* CaNiTeO6 (P312): ML-r²SCAN+U largest phonon frequency in the Brillouin zone 729 1/cm
* orthorhombic barium hydride: ML-DFT-r2SCAN largest phonon frequency in the Brillouin zone 1079 1/cm
* monoclinic Sr<sub>2</sub>GeAsP (P2<sub>1</sub>/m, no. 11): ML-DFT-r2SCAN largest phonon frequency in the Brillouin zone 359 1/cm
* tetragonal Nb<sub>4</sub>CoBi<sub>2</sub> (I4/mcm, no. 140): ML-DFT-r2SCAN largest phonon frequency in the Brillouin zone 282 1/cm
* TiNiF6 (R-3): ML-r²SCAN+U largest phonon frequency in the Brillouin zone 721 1/cm
* monoclinic CuGaSeS (Cc, no. 9): ML-r²SCAN+rVV10 largest phonon frequency in the Brillouin zone 366 1/cm
* PdCu2Ga (P63/mmc): ML-DFT-r2SCAN largest phonon frequency in the Brillouin zone 240 1/cm
* MnBr2 (C2/c): ML-r²SCAN+rVV10 largest phonon frequency in the Brillouin zone 227 1/cm
* hexagonal KZnP (P-6m2, no. 187): ML-r²SCAN+rVV10 largest phonon frequency in the Brillouin zone 355 1/cm
* hexagonal KCdSb (P6<sub>3</sub>/mmc, no. 194): ML-r²SCAN+rVV10 largest phonon frequency in the Brillouin zone 181 1/cm
* MgHgO2 (Cmcm): ML-r²SCAN+U largest phonon frequency in the Brillouin zone 699 1/cm
* monoclinic CaLu<sub>6</sub>Mg<sub>3</sub>Al<sub>2</sub>Sn<sub>4</sub>O<sub>24</sub> (P2<sub>1</sub>, no. 4): ML-DFT-r2SCAN largest phonon frequency in the Brillouin zone 794 1/cm
* orthorhombic CsRbNaAsO<sub>4</sub> (Pmn2<sub>1</sub>, no. 31): ML-DFT-r2SCAN largest phonon frequency in the Brillouin zone 839 1/cm
* Ta4Ni2N (Fd-3m): ML-DFT-r2SCAN largest phonon frequency in the Brillouin zone 606 1/cm
* cubic MgCd<sub>3</sub>S<sub>4</sub> (P-43m, no. 215): ML-DFT-r2SCAN largest phonon frequency in the Brillouin zone 360 1/cm